Properties predicted by machine learning for real and hypothetical materials

Ba<sub>2</sub>La<sub>4</sub>Fe<sub>7</sub>O<sub>19</sub> (P2) was studied in ML-r2SCAN+U, where its conduction-band effective mass equals 1.48 m_0.
Within ML-r2SCAN+rVV10, Bi<sub>6</sub>As<sub>3</sub>PS<sub>2</sub> (Pm-3m) is found to have a Drude plasma frequency of 5.67 eV.
Within ML-r2SCAN+rVV10, a-Co–Si–H (54 at.% Co, 33 at.% Si and 13 at.% H, density 1.830 g/cm³) (remark: a learned potential made the glass) is found to have an E of 153 GPa.
Within an ML model of a learned potential, a-Si–Sb–Se (13 at.% Si, 15 at.% Sb and 72 at.% Se) is found to have a volumetric mass density of 4.19 g/cm3.
Within ML-DFT-r2SCAN, a dilute P solute in Al (Fm-3m) is found to have a solution energy relative to the elemental solute of 0.69 eV.
Within ML-RPBE, the (20-21) face of Mg<sub>2</sub>IrGa<sub>3</sub> (P6<sub>3</sub>/mmc) is found to have an energy of hydrogen adsorption with the revised Perdew–Burke–Ernzerhof (RPBE) functional of -0.24 eV.
a-Ta<sub>0.8</sub>Ti<sub>0.2</sub>O<sub>2.4</sub> on a GaN substrate was studied in ML-r2SCAN with hybrid band edges (remark: a learned potential made the glass; this method failed a lab check), where its CBO (Ta<sub>0.8</sub>Ti<sub>0.2</sub>O<sub>2.4</sub> relative to GaN) equals 1.10 eV.
CaReN3 (Fmmm) was studied in ML-DFT-r2SCAN, where its enthalpy of formation equals -0.56 eV per atom.
Within an ML model of a dielectric-dependent hybrid with spin–orbit coupling, a SrTiO<sub>3</sub>/AgNb<sub>0.75</sub>Ta<sub>0.25</sub>O<sub>3</sub> heterostructure, coherently strained to (001)-oriented LaAl<sub>0.25</sub>In<sub>0.75</sub>O<sub>3</sub> (remark: this method failed a lab check) is found to have a CBO (AgTa<sub>0.25</sub>Nb<sub>0.75</sub>O<sub>3</sub> relative to SrTiO<sub>3</sub>) of -0.48 eV.
Within ML-r2SCAN+rVV10 with HSE06 band edges, nickel incorporated on the scandium sublattice (NiSc) in BiScTe<sub>3</sub> (R3m) (remark: further charges may be stable) is found to have a transition level ε(0/1−) measured from the VBM of 0.13 eV.
Within ML-r2SCAN with hybrid band edges, a-Nd<sub>0.8</sub>Sr<sub>0.2</sub>O<sub>1.4</sub> on a 4H-SiC substrate (remark: a learned potential made the glass; this method failed a lab check; 4f levels left out) is found to have a CBO (Nd<sub>0.8</sub>Sr<sub>0.2</sub>O<sub>1.4</sub> relative to 4H-SiC) of -0.39 eV.
The (121) face of Mg<sub>3</sub>Ta<sub>6</sub>V<sub>14</sub>Ge<sub>3</sub>W<sub>2</sub> (Imma) was studied in ML-RPBE, where its energy of oxygen adsorption with the revised Perdew–Burke–Ernzerhof (RPBE) functional equals -2.61 eV.